Estimates, from a fitted model

Columns: ML-estimated band gap [electronvolts]; ML-estimated atomic volume [Å³]; ML-estimated bulk modulus [GPa]
Na2Zn0.1Cd0.9Ge2S6 2.83 23.9 26.9
Ge1 Hg1 S4 Sr1 3.01 24.6 40.7
NaNb1.6Ta0.4PS10 1.69 23.3 22.2
Ba2 In1 S5 Sm1 2.85 26.8 51
CsAg2PS4 3.04 24.6 37.2
Tb4.92Tm0.08AgSe8 1.69 24.7 66
Al1 Ga1 S4 Zn1 3.91 20.9 54
Si0.97Ge0.03S2 3.67 24.3 19.3
As0.08P0.92 0.46 20.2 26.3
Ni1 S3 1.00 17.19 49.8
Al0.87Ga2.13Fe 0.32 15.56 102
GaP0.99N0.01 2.19 20.2 87
Sr4.8Ba0.2V3O12F (P63/m) 4.29 15.40 73
La(NdSe2)3 1.54 26.7 68
As2 Mg1 1.58 23.9 41.1
Ca3 Co1 O6 Yb1 2.16 12.43 131
Ga2.4Al1.6C3 2.02 11.90 158
Cd0.1Mg1.9HgS3 2.77 23.3 57
Cu8Ge0.2Si0.8S6 1.73 15.99 87
Ag0.8Cu2.2LiSn2O6 2.16 12.89 120
Co1 Er1 S3 0.73 17.96 86
Ba1 Cs2 Se11 Ta2 1.59 31.5 17.7
Bi1 Rb3 S3 2.31 33.6 16.1
FeAgSe1.7S0.3 0.40 22.5 45.7
Bi6 Ge1 Se5 0.32 28.6 46.6
Hg3 Rb2 S4 2.64 27.5 25.7
ordered Cs0.75K0.25Cl 7.98 35.2 17.9
Pb0.77Ge0.23S 1.43 25.5 35.2
GeI1.9F0.1 2.37 35.1 18.6
As4 Cd1 Mg1 Sn2 0.70 27.5 56
K4Cd0.95Zn0.05P2 1.46 36.3 18.3
Sc2Te1.9W0.1S2O13 (P-1) 4.28 13.91 38.1